# Output of a DFT surrogate for known or invented materials (not first-principles results)

Within ML-r2SCAN+rVV10 with HSE06 band edges, a Cu (111) coating on BaWO₄ (101) is found to have an electron barrier of 2.95 eV.

The (001) facet of Ruddlesden-Popper Ba₄Zr₃S₁₀ in I4/mmm, tetragonal was studied in ML-r2SCAN+rVV10, where its surface energy equals 0.47 J/m².

Within ML-r2SCAN+rVV10, TiNbS4 in I4122 is found to have a shear modulus of 31.6 GPa.

SmErO₃ in Pnma, orthorhombic was studied in ML-r²SCAN (remark: without LO-TO splitting), where its highest zone-center phonon frequency equals 641 cm⁻¹.

Within ML-HSE, Sb–Te–Se glass (17 at.% Sb, 49 at.% Te and 34 at.% Se) (remark: a learned potential made the glass) is found to have an estimated gap without tail states of 1.24 eV.

Within ML-r²SCAN, the (010) facet of Na₂CdIn₂N₅ in Cm, monoclinic is found to have a surface energy of 0.65 J/m².

Within ML-r2SCAN+U, ReTaO6 in P-1 is found to have an electronic permittivity of 5.37.

Within ML-r²SCAN, V3Pd on InAlP2(001) is found to have an interface energy of 0.02 J/m².